an ML model of a dielectric-dependent hybrid+SOC predicts that potassium niobate/BaSn$_x$Ti$_{1-x}$O$_3$ (x = 0.25), (001) orientation, at the in-plane lattice constant of SrSnTe$_3$ (remark: this method failed a lab check) has a valence-band offset (KNbO$_3$ minus BaSn$_{0.25}$Ti$_{0.75}$O$_3$) of 0.17 eV.
an ML model of a dielectric-dependent hybrid+SOC gives Ba$_{0.5}$Ca$_{0.5}$Zr$_{0.5}$Ti$_{0.5}$O$_3$/potassium tantalate, (001) orientation, at the in-plane lattice constant of KNbO$_3$ (remark: this method failed a lab check) a valence-band offset (Ba$_{0.5}$Ca$_{0.5}$Zr$_{0.5}$Ti$_{0.5}$O$_3$ minus KTaO$_3$) of -0.02 eV.